Neural-network predictions for real and hypothetical materials.

Q: What does ML-r²SCAN+rVV10 give for ordered Hf₀.₇₅Zr₀.₂₅Se₂ (100) [#166]?
A: The specific surface energy is 0.38 J m-2.

Task: estimate the ML-r²SCAN result for the (111) surface of Ta11Pd4 [P2/m].
Answer: specific surface energy 2.55 J m-2

Task: estimate the ML-r²SCAN result for CrTi₂VN₄ (100) [#119].
Answer: r²SCAN adsorption energy of H 0.05 eV

Task: estimate the ML-r²SCAN+rVV10 with HSE06 band edges result for Gd₃GaO₆(110) (Cmc2₁) covered by TiSe₂(0001) (P-3m1) (remark: this method failed a lab check; 4f levels left out).
Answer: φBn 4.16 eV